Machine-learning estimates, not calculations

When cubic CoSi(111) deposited on cubic Al(111) is calculated with ML-predicted r2SCAN+rVV10, the ideal work of separation is 3.6 J/m^2. When Fm-3m Pb(100) on P42/mnm SnO2(100) is calculated with ML-predicted r2SCAN+rVV10 (remark: this method failed a lab check: work of separation), the ideal work of separation is 0.6 J/m^2. When hexagonal Re(10-10) deposited on orthorhombic Cu2CdSiSe4(010) is calculated with ML-predicted r2SCAN+rVV10 (remark: this method failed a lab check: work of separation), the ideal work of separation is 1.7 J/m^2. When hexagonal HfB2(10-11) deposited on orthorhombic IrSi(101) is calculated with ML-predicted r2SCAN+rVV10, the ideal work of separation is 3.7 J/m^2. When P-3m1 Ag2F(10-10) on P42/mnm MoO2(101) is calculated with ML-predicted r2SCAN+rVV10, the ideal work of separation is 1.7 J/m^2. We ran ML-predicted r2SCAN+rVV10 on orthorhombic PtSi(101) deposited on cubic BN(110) (remark: this method failed a lab check: work of separation) and found that its ideal work of separation is 1 J/m^2. We ran ML-predicted r2SCAN+rVV10 on cubic Li3Sb(110) deposited on tetragonal Sr3Ti2O7(001) and found that its ideal work of separation is 0.9 J/m^2. We ran ML-predicted r2SCAN+rVV10 on cubic PdAs2(111) deposited on rhombohedral Al2O3(0001) (remark: this method failed a lab check: work of separation) and found that its ideal work of separation is 0.9 J/m^2. When Fm-3m Fe3Al(111) on Pm-3m ScAl3(100) is calculated with ML-predicted r2SCAN+rVV10, the ideal work of separation is 3.4 J/m^2. We ran ML-predicted r2SCAN+rVV10 on orthorhombic Bi2GeO5(100) deposited on orthorhombic PdS2(001) and found that its ideal work of separation is 0.4 J/m^2. When the Be(0001)/Li3PO4(110) interface is calculated with ML-predicted r2SCAN+rVV10 (remark: this method failed a lab check: a work of adhesion's change between two substrates), the ideal work of separation is 0.5 J/m^2. We ran ML-predicted r2SCAN+rVV10 on hexagonal AuSn(10-10) deposited on tetragonal CaHI(001) (remark: this method failed a lab check: work of separation) and found that its ideal work of separation is 0.3 J/m^2. We ran ML-predicted r2SCAN+rVV10 on cubic Bi2Ir2O7(111) deposited on rhombohedral RbNdO2(0001) (remark: this method failed a lab check: work of separation) and found that its ideal work of separation is 1 J/m^2. We ran ML-predicted r2SCAN+rVV10 on hexagonal ThNi2(10-10) deposited on cubic Nb3Pt(110) and found that its ideal work of separation is 5.1 J/m^2. We ran ML-predicted r2SCAN+rVV10 on cubic NaCl(110) deposited on orthorhombic PrScO3(100) and found that its ideal work of separation is 0.9 J/m^2. When P63/mmc CuS(0001) on P63/mmc Pt2Si3(0001) is calculated with ML-predicted r2SCAN+rVV10, the ideal work of separation is 2.6 J/m^2. We ran ML-predicted r2SCAN+rVV10 on cubic CeO2(110) deposited on orthorhombic AlGaN2(100) [wurtzite (11-20)] and found that its ideal work of separation is 1.8 J/m^2. When rhombohedral Mo3Te4(11-20) deposited on hexagonal Hf(0001) is calculated with ML-predicted r2SCAN+rVV10, the ideal work of separation is 2.2 J/m^2. We ran ML-predicted r2SCAN+rVV10 on R-3m Sb(0001) on Fm-3m Ag(110) and found that its ideal work of separation is 1 J/m^2. When cubic Ti3InN(110) deposited on rhombohedral Sr2NBr(10-14) is calculated with ML-predicted r2SCAN+rVV10 (remark: this method failed a lab check: work of separation), the ideal work of separation is 1.9 J/m^2. We ran ML-predicted r2SCAN+rVV10 on cubic LaRh2(111) deposited on tetragonal TiSb2(112) and found that its ideal work of separation is 3 J/m^2. We ran ML-predicted r2SCAN+rVV10 on P63mc AlN(11-20) on Fm-3m Rb2S(110) and found that its ideal work of separation is 0.7 J/m^2. We ran ML-predicted r2SCAN+rVV10 on hexagonal Ti2AlN(0001) deposited on cubic NdZn(111) and found that its ideal work of separation is 3.3 J/m^2. We ran ML-predicted r2SCAN+rVV10 on monoclinic CoGe(001) deposited on tetragonal CuAlTe2(103) (remark: this method failed a lab check: work of separation) and found that its ideal work of separation is 2.1 J/m^2. We ran ML-predicted r2SCAN+rVV10 on orthorhombic Cu3Ge(001) deposited on monoclinic LaNbO4(010) (remark: this method failed a lab check: work of separation) and found that its ideal work of separation is 0.7 J/m^2. When tetragonal WSi2(001) deposited on rhombohedral Ti8C5(0001) is calculated with ML-predicted r2SCAN+rVV10, the ideal work of separation is 4.8 J/m^2. When cubic NbN(100) deposited on tetragonal Sr4P2O(001) is calculated with ML-predicted r2SCAN+rVV10 (remark: this method failed a lab check: work of separation), the ideal work of separation is 0.9 J/m^2. We ran ML-predicted r2SCAN+rVV10 on Fm-3m Al(100) on Pm-3m HfIr3(111) and found that its ideal work of separation is 4.7 J/m^2. When cubic Co(111) deposited on cubic Ba3SnO(111) is calculated with ML-predicted r2SCAN+rVV10, the ideal work of separation is 2.2 J/m^2. We ran ML-predicted r2SCAN+rVV10 on Pm-3m TiRe(110) on Pnma Cr3C(011) and found that its ideal work of separation is 5.8 J/m^2. We ran ML-predicted r2SCAN+rVV10 on tetragonal HfSiS(001) deposited on orthorhombic CaAg(010) and found that its ideal work of separation is 1 J/m^2. We ran ML-predicted r2SCAN+rVV10 on tetragonal TaP(001) deposited on trigonal Pr2O3(0001) (remark: this method failed a lab check: work of separation) and found that its ideal work of separation is 2.4 J/m^2.